Surrogate-model predictions

Q: What does ML-predicted HSE06 give for Sr on the La site paired with a Cr atom at an interstitial site in rhombohedral LaAlO3 (remark: shallow levels aren't counted)?
A: The energy of the +2/+1 transition below the conduction band bottom is 3.3 eV.

Task: estimate the ML-predicted HSE06 result for As on O's site next to Be on Ti's site in tetragonal SrTiO3 (remark: shallow levels aren't counted).
Answer: +1/-1 thermodynamic level below the CBM 1.35 eV

Q: What does ML-HSE06 give for B on Hf's site next to Ta on Hf's site in monoclinic HfO2 (P21/c) (remark: shallow levels aren't counted)?
A: The +1/0 thermodynamic level below the CBM is 4.93 eV.

Task: estimate the surrogate HSE06 result for Pt on Si's site next to interstitial vanadium (V, which isn't a vacancy) in diamond cubic Si (Fd-3m) (remark: shallow levels aren't counted).
Answer: E_CBM - E(-/0) 0.24 eV

Q: What does estimated HSE06 give for the Al_Zr-V_O complex in HfZrO4 (Pc) (an ordered alloy) (remark: shallow levels aren't counted)?
A: The transition level below conduction band (0/-1) is 1.21 eV.

Task: estimate the ML-HSE06 result for a complex of a vacant Cd site and an extra, interstitial Li atom in zinc-blende CdTe (remark: shallow levels aren't counted).
Answer: +1/-1 thermodynamic level below the CBM 1.29 eV

Task: estimate the ML-estimated HSE06 result for a nearest-neighbor pair of an O vacancy and a Se atom occupying an O site in α-quartz GeO2 (P3121) (remark: shallow levels aren't counted).
Answer: energy of the +3/+2 transition below the conduction band bottom 5.13 eV

Q: What does surrogate HSE06 give for a defect pair of an interstitial vanadium atom and a substitutional Sr impurity at the La site in A-type lanthanum sesquioxide (remark: shallow levels aren't counted)?
A: The acceptor level (0/1-) below Ec is 1.08 eV.

Task: estimate the ML-predicted HSE06 result for B on Ga's site next to Se on O's site in InGaZnO4 (P2/m) (an ordered alloy) (remark: shallow levels aren't counted).
Answer: transition level below conduction band (+2/+1) 1.9 eV

Q: What does surrogate HSE06 give for a nearest-neighbor pair of Si in place of one O atom and Al on the Sn site in litharge-type SnO (remark: shallow levels aren't counted)?
A: The depth of the +5/+3 level below the CBM is 0.58 eV.

Task: estimate the surrogate HSE06 result for a vacant Zr site immediately neighbouring an empty Zr lattice site in baddeleyite (ZrO2) (remark: shallow levels aren't counted).
Answer: ε(-4/-6) measured down from the conduction band edge 2.5 eV

Q: What does surrogate HSE06 give for the Sn_C substitutional defect in the first coordination shell of the Sc-on-C substitution in C (Fd-3m) (remark: shallow levels aren't counted)?
A: The depth of the 0/-1 level below the CBM is 1.31 eV.

Task: estimate the ML-HSE06 result for Ta occupying one Cu site in the first coordination shell of the Cd-on-Cu substitution in cuprite Cu2O (remark: shallow levels aren't counted).
Answer: charge transition level (+3/+2) below the conduction band minimum 1.5 eV

Task: estimate the ML-estimated HSE result for a complex of interstitial vanadium and a substitutional N impurity at the O site in corundum (alumina) (remark: shallow levels aren't counted).
Answer: donor ionization energy (+/0) 3.1 eV

Q: What does ML-estimated HSE06 give for a single P atom replacing B paired with a single Si atom replacing B at nearest-neighbour distance in cubic BN (remark: shallow levels aren't counted)?
A: The +1/-1 level below the conduction band minimum is 0.74 eV.

Q: What does ML-HSE06 give for a complex of Be at a Si site and Ge in place of one Si atom in beta-Si3N4 (remark: shallow levels aren't counted)?
A: The -1/-2 transition level relative to the CBM (downward) is 4.27 eV.

Task: estimate the ML-HSE06 result for the Li_Al-Na_Al complex in wurtzite AlN (P63mc) (remark: shallow levels aren't counted).
Answer: charge transition level (+1/0) below the conduction band minimum 5.17 eV

Task: estimate the ML-predicted HSE06 result for Be on Ca's site next to Zn on Ca's site in CaF2 (Fm-3m) (remark: shallow levels aren't counted).
Answer: +1/0 level below the conduction band minimum 8 eV

Task: estimate the estimated HSE06 result for Sc substituting for Ti beside a Nb atom occupying a Ti site in rutile TiO2 (remark: shallow levels aren't counted).
Answer: transition level below conduction band (0/-1) 0.22 eV

Q: What does ML-HSE06 give for a complex of a Cr_i interstitial and an extra, interstitial Na atom in α-quartz SiO2 (P3221) (remark: shallow levels aren't counted)?
A: The energy of the +2/+1 transition below the conduction band bottom is 4.32 eV.

Q: What does surrogate HSE06 give for H at an interstitial site immediately neighbouring substitutional Cu on the Ga site in wurtzite GaN (P63mc) (remark: shallow levels aren't counted)?
A: The transition level below conduction band (0/-1) is 2.19 eV.

Task: estimate the ML-estimated HSE06 result for the Mg_Si-Na_Hf complex in zircon-type HfSiO4 (remark: shallow levels aren't counted).
Answer: -4/-5 level below the conduction band minimum 4.17 eV

Q: What does ML-HSE06 give for Be on Y's site next to interstitial Li in cubic Y2O3 (Ia-3) (remark: shallow levels aren't counted)?
A: The +1/0 level below the conduction band minimum is 4.67 eV.

Q: What does ML-HSE06 give for the Ti-on-In substitution and W occupying one In site on neighbouring sites in bixbyite In2O3 (remark: shallow levels aren't counted)?
A: The CBM-referenced depth of ε(+4/+3) is 0.23 eV.

Task: estimate the ML-predicted HSE06 result for a sulfur vacancy beside indium replacing a tungsten atom in 2H-WS2 (remark: shallow levels aren't counted).
Answer: E_C − ε(-1/-2) 0.98 eV

Q: What does estimated HSE06 give for substitutional Cd on the Si site paired with As occupying one Si site at nearest-neighbour distance in 4H-SiC (remark: shallow levels aren't counted)?
A: The transition level below conduction band (0/-1) is 2.23 eV.

Task: estimate the ML-estimated HSE06 result for the first-neighbour pair formed by the Ta-on-Be substitution and the Li-on-Be substitution in wurtzite BeO (remark: shallow levels aren't counted).
Answer: energy of the +1/0 transition below the conduction band bottom 4.97 eV